Values estimated by a neural network:

- BeInAsSe (space group R3m), (112̄0) slab: ML-r2SCAN+rVV10 ionization potential (IP) 5.30 eV
- Bi₃InO₆ (space group R3̄), Ti_{In} defect, at the chemical potential limit most favorable to the defect: ML-r2SCAN with HSE06 band edges (remark: further charges may be stable) formation energy with the Fermi level at midgap 0.00 eV